{"compound": "non-crystalline Ta17.9Si12.4O69.7", "method": "ML-r2SCAN", "remark": "a learned potential made the glass", "ε_s": 10.3}
{"compound": "cubic Ni7Pt24Pb (2 2 1)", "space_group": "Pm-3m, cubic", "method": "ML-r2SCAN", "surface energy γ [J m⁻²]": 1.74}
{"compound": "monoclinic RuSTe", "space_group": "P21/c, monoclinic", "system": "N_Te", "method": "ML-r2SCAN with HSE06 band edges", "remark": "further charges may be stable", "(0/−) thermodynamic transition level above the valence band edge [eV]": 0.64}
{"compound": "HfAg2", "space_group": "P6/mmm", "system": "(11-22) surface", "method": "ML-r2SCAN+rVV10", "vacuum work function [eV]": 4.13}